Crystal; Space group; Method; Poisson's ratio σ
AgHg2InS4; I-42m; ML-DFT (r2SCAN); 0.40
ordered In0.5Ga0.5CuPd; Cm; ML-DFT (r2SCAN); 0.39
Ba3Sb2N5F2; I4/mmm; ML-DFT (r2SCAN); 0.28
Rb2TaCl4F2; C2/m; ML-r2SCAN+rVV10; 0.31
ordered LaGa0.5Al1.5Pd2; P-4m2; ML-DFT (r2SCAN); 0.43
Hf4ScNb; P4/mmm; ML-DFT (r2SCAN); 0.31
Sb4Se3S2; C2/m; ML-r2SCAN+rVV10; 0.29
Sc2ZrSnN; I4/mmm; ML-DFT (r2SCAN); 0.31
ScRuRhGe2; I-4m2; ML-DFT (r2SCAN); 0.32
C3H15Cl3MnNO3As; P21; ML-r2SCAN+rVV10; 0.30
Cd3Y2O5F2; I4/mmm; ML-DFT (r2SCAN); 0.36
ordered Ba0.5Ca0.5SrIr; P-4m2; ML-DFT (r2SCAN); 0.31
Ce2Au4GaSn3; P-4m2; ML-DFT (r2SCAN); 0.37
Ca4CoNbO8; Cmmm; ML-r2SCAN+U; 0.26
Sr2GaMoO6; I4/mmm; ML-r2SCAN+U; 0.29
Ba2MgRu3; P63/mmc; ML-DFT (r2SCAN); 0.35
IrPt2Ga4; Pm-3m; ML-DFT (r2SCAN); 0.40
WRh5Ba4; P4/mmm; ML-DFT (r2SCAN); 0.35
Hf5ZrRu6; Immm; ML-DFT (r2SCAN); 0.29
Nb2V6SiIr5; Aea2; ML-DFT (r2SCAN); 0.29
LiZnSn; P6_3/mmc; ML-DFT (r2SCAN); 0.28
HfNb3Ru8; P3m1; ML-DFT (r2SCAN); 0.35
La8Se4B3S; P-1; ML-r2SCAN+rVV10; 0.27
ZnRuIrGa; Cm; ML-DFT (r2SCAN); 0.31
Li8Ga3C18; P3m1; ML-DFT (r2SCAN); 0.21
CaAlO(PO4); P2_1/c; ML-DFT (r2SCAN); 0.29
Ru3ZnHf2; P4/mmm; ML-DFT (r2SCAN); 0.30
VCuIn; Cmcm; ML-DFT (r2SCAN); 0.28
Zr5NiTa4; P4/mmm; ML-DFT (r2SCAN); 0.37
VTa5Au2; I4/mmm; ML-DFT (r2SCAN); 0.36
scheelite-type lanthanum arsenate; -; ML-DFT (r2SCAN); 0.33
Ba2Sc2Bi2P; I4/mmm; ML-r2SCAN+rVV10; 0.26